Please note that all values here are machine-learned estimates of the indicated method's results, not actual calculations or measurements. Some random noise has been added.

The pair binding strength (energy by which the neutral pair lies below its separate neutral constituents) obtained with surrogate HSE06 for the Na interstitial paired with Ba occupying one La site at nearest-neighbour distance in rhombohedral LaAlO3 is 4.9 eV.
The surrogate HSE06 prediction for the neutral-state binding energy of the Br_Se substitutional defect with an empty W lattice site as its nearest neighbour in monolayer WSe2 is about 1.94 eV.
Based on surrogate r2SCAN, the interfacial dopant segregation energy for an extra Ta atom between lattice sites at the junction of MgY and SiGe(001) (remark: an idealized interface) is estimated at about -1.6 eV.
The surrogate r2SCAN+rVV10 prediction for the relaxed work of separation of Sb(0001) deposited over an amount of Mg equivalent to 1.89 ML on MnP-type NiGe(011) (remark: this method has passed no lab check, and failed one on pairs that react) is 1.4 J/m2.
According to surrogate r2SCAN, the segregation energy (dopant energy at the best interface site minus that inside the semiconductor) for interstitial Fe located at the Si(111)/V3Ge boundary (remark: an idealized interface) equals -2.36 eV.
Checked the surrogate r2SCAN interface segregation energy for the Cr3Si/SiGe(001) heterointerface hosting a substitutional N atom (remark: an idealized interface) and got -3.20 eV.
